Machine-learning estimates, not calculations

* Pbcn CaNb2O6(010) on C2/c BiVO4(010): ML-estimated r2SCAN+rVV10 work of interfacial separation 1.61 J/m^2
* film of Cu (100) on CuBr (111)A: ML-estimated r2SCAN+rVV10 (remark: this method failed a lab check: work of separation) work of interfacial separation 1.2 J/m^2
* film of AlInAs₂ (100) [zincblende (110)] on LiZnN (110): ML-estimated r2SCAN+rVV10 work of interfacial separation 1.14 J/m^2
* Cmcm Y3Ge4(001) on Pm-3m Sc3InN(111): ML-estimated r2SCAN+rVV10 work of interfacial separation 2.31 J/m^2
* Ce (001) bonded to SrMoO₄ (112): ML-estimated r2SCAN+rVV10 (remark: this method failed a lab check: a work of adhesion's change between two substrates) work of separation (WoS) 2.07 J/m^2
* film of CuSe₂ (010) on CoGe₂ (111): ML-estimated r2SCAN+rVV10 work of interfacial separation 1.01 J/m^2
* I4/mcm Co2B(211) on P42/nmc ZrO2(001): ML-estimated r2SCAN+rVV10 (remark: this method failed a lab check: work of separation) work of interfacial separation 1.44 J/m^2
* film of Ni₃Sn₄ (001) on FeNi₃ (110): ML-estimated r2SCAN+rVV10 work of interfacial separation 2.99 J/m^2
* Fddd TiSi2(001) on I4/mmm TiH2(101): ML-estimated r2SCAN+rVV10 work of interfacial separation 2.5 J/m^2
* film of NaAlF₄ (010) on Dy₂O₃ (110): ML-estimated r2SCAN+rVV10 work of interfacial separation 1.39 J/m^2
* film of KErS₂ (0001) on PbTi₃O₇ (001): ML-estimated r2SCAN+rVV10 work of interfacial separation 0.83 J/m^2
* film of LiGa (111) on NiSb₂ (010): ML-estimated r2SCAN+rVV10 work of interfacial separation 1.42 J/m^2
* P-3m1 CaCd2P2(10-11) on Pmn21 Cu2MgSiSe4(010): ML-estimated r2SCAN+rVV10 work of interfacial separation 0.49 J/m^2
* Ir (111) bonded to NaTaO₃ (120): ML-estimated r2SCAN+rVV10 (remark: this method failed a lab check: a work of adhesion's change between two substrates) work of separation (WoS) 1.03 J/m^2
* film of PtSi (011) on NbB (111): ML-estimated r2SCAN+rVV10 work of interfacial separation 3.22 J/m^2
* film of NdB₆ (111) on RuP₂ (001): ML-estimated r2SCAN+rVV10 (remark: this method failed a lab check: work of separation) work of interfacial separation 2.18 J/m^2
* CuPd (110) bonded to C-terminated Ti₃AlC (001): ML-estimated r2SCAN+rVV10 (remark: this method has passed no lab check, and failed one on pairs that react) work of separation (WoS) 3.42 J/m^2
* film of ThNi₂ (0001) on RuGe (100): ML-estimated r2SCAN+rVV10 (remark: this method failed a lab check: work of separation) work of interfacial separation 3.64 J/m^2
* I-42d MgGeP2(100) on Fm-3m CrN(100): ML-estimated r2SCAN+rVV10 work of interfacial separation 1.01 J/m^2
* film of ScSe (100) on Cu₃TaSe₄ (100): ML-estimated r2SCAN+rVV10 (remark: this method failed a lab check: work of separation) work of interfacial separation 1.19 J/m^2
* film of YSe (100) on Al (111): ML-estimated r2SCAN+rVV10 work of interfacial separation 1.22 J/m^2
* film of ZnTe (110) on ZnCl₂ (010): ML-estimated r2SCAN+rVV10 work of interfacial separation 0.5 J/m^2
* Pt(001) on LaB6(111) (calcium hexaboride structure): ML-estimated r2SCAN+rVV10 (remark: this method has passed no lab check, and failed one on pairs that react) work of separation (WoS) 3.24 J/m^2
* film of Rb₂HgO₂ (001) on PtGeSe (010): ML-estimated r2SCAN+rVV10 work of interfacial separation 0.29 J/m^2
* film of Ti₂C (100) on ZrS₃ (001): ML-estimated r2SCAN+rVV10 (remark: this method failed a lab check: work of separation) work of interfacial separation 3.02 J/m^2
* Pm-3m RuAl(100) on Fm-3m SrCl2(111): ML-estimated r2SCAN+rVV10 (remark: this method failed a lab check: work of separation) work of interfacial separation 0.97 J/m^2
* CuZn (110) bonded to NiGe (111): ML-estimated r2SCAN+rVV10 (remark: this method has passed no lab check, and failed one on pairs that react) work of separation (WoS) 2.3 J/m^2
* film of NiTe₂ (0001) on Nb (100): ML-estimated r2SCAN+rVV10 work of interfacial separation 2.83 J/m^2
* film of TiW (111) [bcc (111)] on NiSb₂ (010): ML-estimated r2SCAN+rVV10 work of interfacial separation 3.5 J/m^2
* C2/m TaSb2(10-1) on Pm-3m LuMg(111): ML-estimated r2SCAN+rVV10 work of interfacial separation 2.4 J/m^2
* Bi(0001) on BeO(11−20) (wurtzite structure): ML-estimated r2SCAN+rVV10 (remark: this method failed a lab check: a work of adhesion's change between two substrates) work of separation (WoS) 0.29 J/m^2
* film of Cu₂GeTe₃ (101) on W₂C (101): ML-estimated r2SCAN+rVV10 work of interfacial separation 3.13 J/m^2